Estimates, from a fitted model

For each compound: ML-estimated band gap [electron-volts]; ML-estimated Debye characteristic temperature [kelvins]; ML-estimated Vickers hardness [gigapascals]
Ca2 N3 Nb1 [C2/c, monoclinic]: 2.50 450 7.6
Cd4 P3: 0.65 230 2.3
Mg3Sb0.4975Bi1.4925Te0.0099Se0.0001: 0.17 180 0.60
Yb0.5Ho1.5S3: 1.87 270 3.6
Si0.9Ge0.1O2: 7.74 550 11
K5Ga3Se7: 2.76 180 1.1
Ba0.94Zn0.06HgSe2: 1.55 170 1.2
FeSb2Se4: 0.48 180 1.3